# Neural-network predictions for possibly hypothetical materials

Crystal; Symmetry; System; Theory; Remark; Result
amorphous SiO2/HfO2 with a mixed-oxide dipole layer (75% Mo, 25% Dy); -; -; ML-r²SCAN; "a learned potential made the glass; this method failed a lab check; the HfO2 is largely crystalline"; threshold shift -0.240 V
orthorhombic Nd2GaSe; Cmcm, orthorhombic; -; ML-r2SCAN+rVV10; -; bulk modulus 73 GPa
HfAu on amorphous Al2O3; -; -; ML-r²SCAN; "a learned potential made the glass; this method failed a lab check"; effective work function 3.88 eV
R3m MoS2(0001)/P63/mmc LaSeF(10-12) junction, fit 2; -; -; ML-r2SCAN+rVV10; this method failed a lab check; work of separation 0.39 J/m²
monoclinic Na2Bi2Ag(BO3)3; Pc, monoclinic; -; ML-HSE; -; predicted band gap 3.87 eV
monolayer GaSe on CoSi2(111); -; -; ML-r2SCAN+rVV10 with HSE06 band edges; this method failed a lab check; electron barrier 1.76 eV
orthorhombic CdSnAsP(001) surface; I212121, orthorhombic; from the bulk band edges; ML-HSE; -; ionization energy 5.29 eV
interface of GaN with InAlN (In content 12.5%), (0001) orientation, at the in-plane lattice constant of In0.375Al0.625N; -; -; ML-HSE06 + SOC; this method failed a lab check; hole barrier from the first layer into the second 0.45 eV
monoclinic TiTaVIr3Ge2Bi; Cm, monoclinic; -; ML-r²SCAN; -; mean electron mass 0.60 m_e
monoclinic ordered GdScMo1.5W1.5S12(010) surface; C2/c, monoclinic; -; ML-r2SCAN+U; -; ionization energy 6.14 eV
melt-quenched amorphous Si23Sb10Se38Sn29; -; -; ML-r2SCAN+rVV10; a learned potential made the glass; density 4.73 g/cm³
Co(0001) coating on zircon-type YPO4(100); -; -; ML-r2SCAN+rVV10; this method failed a lab check; work of separation 0.85 J/m²
monoclinic Mn16CrGa3Pt45Rh15; C2, monoclinic; -; ML-r²SCAN; -; plasma frequency 2.63 eV
interface of β-Al0.5In0.25Ga1.25O3 with β-AlIn0.25Ga0.75O3, (001) orientation, at the in-plane lattice constant of β-Al0.75In0.25GaO3; -; -; an ML model of a dielectric-dependent hybrid + SOC; this method failed a lab check; electron barrier from the first layer into the second 0.34 eV
TiN(100)/monolayer HfSe2; -; -; ML-r2SCAN+rVV10; -; unrelaxed work of separation 0.90 J/m²
orthorhombic Y3Ni4As4(001) surface; Immm, orthorhombic; -; ML-r²SCAN; -; work function 2.81 eV
film of P63/mmc Ta2GaC(0001) on Fm-3m HgF2(110); -; -; ML-r2SCAN+rVV10 with HSE06 band edges; this method failed a lab check; electron barrier -0.21 eV
film of Pnma CuSbS2(001) on Fd-3m La2Zr2O7(110); -; -; ML-r2SCAN+rVV10 with HSE06 band edges; -; valence offset (film less substrate) 2.11 eV
cubic La3AsS3; P213, cubic; As-site Bi; an ML model of the study of a defect (r2SCAN+rVV10, against HSE06's band edges, with one trapped carrier's self-interaction removed); further charges may be stable; defect's formation energy in mid-gap, under the growth that favours it 0.62 eV
interface of Cd0.25Mg0.75S0.5625Te0.4375 with GaAsSb (Sb content 93.75%), (001) orientation, at the in-plane lattice constant of InP; -; -; ML-HSE06 + SOC; this method failed a lab check; hole barrier from the first layer into the second -1.61 eV
Ti3Pd2Al3; Pmmm; -; ML-r²SCAN; -; energy of formation -0.59 eV/atom
Ag2HfSe3; C2/m; (001) surface; ML-r2SCAN+rVV10; -; ionization energy 5.29 eV
film of Ia-3 In2O3(100) on R-3m KLuS2(10-14), fit 3; -; -; ML-r2SCAN+rVV10 with HSE06 band edges; -; valence offset (film less substrate) -1.82 eV
Na2Ti4O9; P21/m; Na migration by the vacancy mechanism, charge: 1, path: the easiest; ML-r2SCAN on a learned potential's paths; -; migration barrier 0.74 eV